Machine-learning estimates, not calculations

| Formula | Theory | Remark | Result |
|---|---|---|---|
| Imma MgB7(001) on Pmc21 AlInN2(100) [wurtzite (11-20)] | estimated r2SCAN+rVV10 | - | interface separation energy 3.2 J/m2 |
| Ir(111)/rhombohedral trifluoride-structured AlF3(11−20) interface | estimated r2SCAN+rVV10 | this method failed a lab check: a work of adhesion's change between two substrates | work of interfacial separation per unit area 0.3 J/m2 |
| cubic ScPt3(100) grown on orthorhombic PbZrO3(100) | estimated r2SCAN+rVV10 | this method failed a lab check: work of separation | interface separation energy 1.3 J/m2 |
| Pm-3m VTc(110) on P42/mnm GeO2(100) | estimated r2SCAN+rVV10 | this method failed a lab check: work of separation | interface separation energy 3.7 J/m2 |